Crystal  Symmetry  Functional  Lowest free-carrier plasma energy [eV]
V$_{12}$CoB$_{3}$  No. 47  ML-DFT (r2SCAN)  2.3